We used a machine-learned model to estimate what the named method would give for every value below; these are not calculations or measurements. Some random noise has been added.

Evaluating the binding energy (positive if they attract) (between neutral defects) for the oxygen-scandium pair (O_Si–Scᵢ) in zinc-blende Si₀.₅Ge₀.₅ (an ordered alloy) with ML-HSE06 gives about 2.56 eV.
According to ML-r2SCAN, the interface segregation energy (lowest-energy interface site minus semiconductor bulk site) for the YSb/SiGe (110) interface with one antimony atom in place of a host Si atom (remark: an idealized interface) equals -2.0 eV.
The predicted dopant segregation energy (best interface site relative to the semiconductor interior, negative if the interface is preferred) for substitutional boron at an interface site in the Ca5Si3/Ge (001) stack (remark: an idealized interface), using ML-r2SCAN, is -0.49 eV.
ML-r2SCAN+rVV10 | the Ta (110)-on-HfO2 (001) (tetragonal zirconia structure) interface carrying magnesium at an areal density of 11.8 nm^-2 (remark: this method failed a lab check: a work of adhesion's change between two substrates) | interfacial work of separation | 1.6 J m-2
For a system consisting of a single tellurium atom replacing Si at the Si (110) face beneath a layer of HfGe (remark: an idealized interface), the ML-r2SCAN dopant segregation energy is -2.7 eV.
[ML-r2SCAN] The segregation energy per atom (most stable interface position minus a position inside the semiconductor) for the aluminum-on-Ge substitution at the Ge (111) face beneath a layer of Pd2Si (remark: an idealized interface) is about -1.56 eV.
The table lists the ML-r2SCAN minimum segregation energy (interface minus semiconductor interior, at the most favourable site) for Sn on Si (111) with an extra ruthenium atom between lattice sites at the interface (remark: an idealized interface) as -1.4 eV.
Next is substitutional carbon on the Si site at the boundary between Si (111) and a film of Zr5Si3 (remark: an idealized interface), where ML-r2SCAN puts the segregation energy (energy change on moving the dopant from inside the semiconductor to its most stable interface site) at about -1.7 eV.
Note on the Al0.6Nd0.4O1.5/Si (001) interface with the Ta_i defect (remark: an idealized interface; a learned potential made the glass): segregation energy (dopant energy at the best interface site minus that inside the semiconductor) with ML-r2SCAN is about -0.1 eV.
We report the ML-r2SCAN+rVV10 work of separation for the CuPd (110)/WO2 (100) (tugarinovite type) interface with nitrogen at 1/4 monolayer coverage (remark: this method has passed no lab check, and failed one on pairs that react) as 1.9 J m-2.
